A machine-learned model estimated all of the following values to approximate the stated functional; they are not calculations or measurements. Some random noise has been added.

This section concerns the B_i defect at the ZrGe2/Si(001) interface (remark: an idealized interface), whose interfacial segregation energy (energy at the preferred interface site, taking the semiconductor interior as zero) in surrogate r2SCAN is -2.2 eV.
In this work, the interface segregation energy for the vanadium interstitial at the interface between amorphous SiO1.22N0.52 and Si(001) (remark: an idealized interface; a learned potential made the glass) at the surrogate r2SCAN level is -0.16 eV.
What does surrogate r2SCAN give for the interfacial segregation energy (energy at the preferred interface site, taking the semiconductor interior as zero) of one Mn atom in an interstitial position placed at the GdSi-on-Ge(001) interface (remark: an idealized interface)? -3.5 eV.
For Ti on Si(001) with interstitial W at the interface (remark: an idealized interface), the bulk-to-interface transfer energy (dopant energy at the best interface site minus that in the semiconductor) at the surrogate r2SCAN level of theory is about -3.59 eV.
Note that the surrogate r2SCAN dopant segregation energy (best interface site relative to the semiconductor interior, negative if the interface is preferred) for a single Co interstitial at the buried interface of Ga (α-gallium)-covered Si(111) (remark: an idealized interface) is -1.89 eV.
Estimated dopant segregation energy (positive if the dopant prefers the semiconductor interior to every interface site) for an interface between amorphous SnO2 and Si(001) containing an extra Pt atom between lattice sites (remark: an idealized interface; a learned potential made the glass) (surrogate r2SCAN): about -0.49 eV.
Within the surrogate r2SCAN approximation, the segregation energy (energy change on moving the dopant from inside the semiconductor to its most stable interface site) for an interface between Mo3Ge and Si(110) containing an interstitial Cl atom (remark: an idealized interface) takes the value -1.0 eV.
Question: For a single Sb atom replacing Ge at an interface site in the Fe/Ge(110) stack (remark: an idealized interface), what is the interface segregation energy (lowest-energy interface site minus semiconductor bulk site) in surrogate r2SCAN? Answer: -0.8 eV.
Within surrogate r2SCAN, the interface segregation energy (lowest-energy interface site minus semiconductor bulk site) for Ga at a site normally held by Ge at the buried interface of amorphous AlLaO3-covered Ge(001) (remark: an idealized interface; a learned potential made the glass) comes to about -0.70 eV.
Modelling the Ta2Co (relaxed from COD 1524529)/Si(001) heterointerface hosting Te on a host lattice site (remark: an idealized interface) with surrogate r2SCAN, one finds that the segregation energy per dopant atom is -1.8 eV.
